1. Eu5Ge3 in P4/ncc, (001) surface: ML-PBEsol surface energy 0.85 J/m2
2. CuGeAs₂ in I4̄2d, neutral arsenic-site vacancy, As-rich chemical potentials: ML-r2SCAN+rVV10 formation energy 1.30 eV